1. tetragonal SrTiN2(001) on a cubic CsCl(110) substrate: ML-r2SCAN+rVV10 with HSE06 band edges valence band lineup (SrTiN2 measured from CsCl) 3.59 eV
2. ScRuRhAl (#216), (100) surface: ML-r2SCAN meta-GGA surface energy 2.31 J m-2
3. PbSn0.75Ti0.25O3/PbHf0.5Ti0.5O3 on AgNbO3(001): an ML model of a dielectric-dependent hybrid+SOC (remark: this method failed a lab check) conduction band lineup (PbHf0.5Ti0.5O3 measured from PbSn0.75Ti0.25O3) 0.14 eV
4. BaCd2As2 (#62), As–Cd antisite pair, charge: 0: ML-r2SCAN meta-GGA formation energy of a pair of neighbouring anti-site defects 2.59 eV